Output of a DFT surrogate for real and hypothetical materials:

Q: What does ML-r²SCAN+rVV10 give for Sn4AsTe2Se [No. 10]?
A: The elastic constant C33 is 80 GPa.

Task: estimate the ML-r2SCAN result for Sc5NiGa2 [No. 55].
Answer: DOS at EF with SOC 0.645 per eV per atom

Task: estimate the ML-r2SCAN result for manganese monosilicide (MnSi) [No. 2].
Answer: hydrostatic bulk modulus 147 GPa

Task: estimate the ML-r2SCAN result for Yb2Ag3Si [No. 8].
Answer: cohesive energy per atom 3.26 eV per atom

Q: What does ML-r²SCAN+rVV10 with HSE06 band edges give for substitutional F on the Se site in CuP2Se [No. 61] (in the growth regime where the defect forms most readily) (remark: further charges may be stable)?
A: The defect formation energy of the +1 charge state for EF at the valence band edge is 1.26 eV.

Q: What does ML-r²SCAN+rVV10 shifted to the HSE06 gap give for C8H12Ag2FeN4Mn2V2 [P21/c]?
A: The maximum theoretical PV efficiency for a 0.5-micrometer-thick absorber (direct absorption only) is 5.6 %.

Task: estimate the ML-r2SCAN result for Cu5Ga2Al [No. 139].
Answer: DOS at EF with SOC 0.229 per eV per atom

Task: estimate the ML-r2SCAN result for Sr2Au2Ga [No. 15].
Answer: mass density 8.19 g/cm^3